Surrogate-model predictions for known or invented materials (not simulated directly).

Q: What does ML-r²SCAN+rVV10 with HSE06 band edges give for ML GeS supported on Ir(110) (remark: this method failed a lab check)?
A: The Schottky barrier to the conduction band is 0.91 eV.